ML-HSE06 gives KTaS3 in P21/m an estimated energy gap of 1.4 eV.

ML-HSE06 gives Ba2Cd2O2SeS in P3m1 an estimated energy gap of 2.6 eV.

ML-evGW0 gives Bi15InZr8O40 in P1 an estimated energy gap of 3.6 eV.

ML-HSE06 predicts that FeLa8Bi7O24 in P-1 has an estimated energy gap of 3.1 eV.

ML-HSE06 gives Fe3NiPt2 in C2/m an estimated energy gap of 0.0 eV.

ML-HSE06 gives Ag3SbO4 in P4122 an estimated energy gap of 1.1 eV.

ML-HSE06 predicts that ZnCo2Pt in I-4m2 has an estimated energy gap of 0.0 eV.

ML-HSE06 gives K3VCr3O13·2H2O in C2/m an estimated energy gap of 4.0 eV.

ML-HSE06 predicts that SrCa3GeSi in R-3m has an estimated energy gap of 1.0 eV.

ML-DD-r2SCANH with spin-orbit coupling gives GeSi11C12 in Pm an estimated energy gap of 3.4 eV.

ML-DD-RSH-CAM with spin-orbit coupling predicts that YMn3VCdSbSe5 in P-1 has an estimated energy gap of 1.5 eV.

ML-HSE06 gives GeYO4 in C2/c an estimated energy gap of 4.2 eV.

ML-HSE06 predicts that Pb7BiZr8O24 in P1 has an estimated energy gap of 1.8 eV.

ML-HSE06 gives Pa3NpO8 in Pm-3m an estimated energy gap of 0.1 eV.

ML-HSE06 predicts that Na4ClBr3 in Cmmm has an estimated energy gap of 5.6 eV.

ML-HSE06 predicts that C22H42Br4N4Sn in C2/m has an estimated energy gap of 3.7 eV.

ML-G0W0 with spin-orbit coupling predicts that ZnSc4O9 in P2/c has an estimated energy gap of 5.4 eV.

ML-HSE06 predicts that Y4CPS2 in P2/m has an estimated energy gap of 0.0 eV.

ML-DD-r2SCANH predicts that Nd3AsO7 in Cmcm (remark: 4f levels left out) has an estimated energy gap of 5.2 eV.

ML-HSE06 gives TlICl2 in C2/m an estimated energy gap of 2.7 eV.

ML-HSE06 predicts that Ca3PBr3 in I4132 has an estimated energy gap of 3.0 eV.

ML-HSE06 gives Ca5Te3Se2 in P-1 an estimated energy gap of 2.4 eV.

an ML model of an optimally tuned hybrid gives CaMgSiTe4 in Pnma an estimated energy gap of 2.4 eV.

ML-HSE06 predicts that Sm2Mo3O12 in Imma (remark: 4f levels left out) has an estimated energy gap of 5.1 eV.